# Estimates from a network trained on simulations for known or invented materials

Crystal & Space group & Case & Functional & Remark & Result \\
\hline
Zr(0001) in contact with Co2Si-type Ni2Si(210) & - & - & ML-r2SCAN+rVV10 & this method failed a lab check & interfacial cleavage energy 4.23 J/m2 \\
YIn/SiGe(001) contact & - & - & ML-DFT (r2SCAN) & - & γ_int -0.27 J/m2 \\
Cu(001) in contact with Ti-terminated 312 MAX-type Ti3AlC2(0001) & - & - & ML-r2SCAN+rVV10 & this method failed a lab check & interfacial cleavage energy 4.22 J/m2 \\
Cu2TiMg & Fm-3m & (110) surface & ML-DFT (r2SCAN) & - & r2SCAN-calculated hydrogen adsorption energy ΔE_H -0.93 eV \\
Ag3 In4 Li1 Te8 & P-4 & - & ML-DD-r2SCANH with spin-orbit coupling & - & predicted band-gap energy 1.30 eV \\
amorphous Zr85La15 oxide & - & - & ML-r2SCAN with HSE06's shift & a learned potential made the glass; this method failed a lab check & predicted Tauc gap energy ET 5.13 eV \\
interface of KTa0.5Sb0.5O3 with K0.5Na0.5SbO3, pseudomorphic on SrTiO3(001) & - & - & an ML model of a dielectric-dependent hybrid + spin-orbit coupling & this method failed a lab check & band offset CBM(K0.5Na0.5SbO3) − CBM(KTa0.5Sb0.5O3) -3.09 eV \\
interface of GaP with Zn0.875Mg0.125Se0.625Te0.375, pseudomorphic on GaAs(001) & - & - & ML-HSE06 + spin-orbit coupling & this method failed a lab check & band offset VBM(GaP) − VBM(Zn0.875Mg0.125Se0.625Te0.375) 0.01 eV \\